Calculated results with some random noise added

formula; system; functional; result
4H-SiC; Sc_Si substitution beside phosphorus on the silicon site; approximate HSE06; binding energy for all-neutral constituents 3.04 eV
baddeleyite-type HfO2; W_Hf substitutional defect and Mg substituting for Hf on neighbouring sites; approximate HSE06; position of the 0/-1 level above the VBM 3.33 eV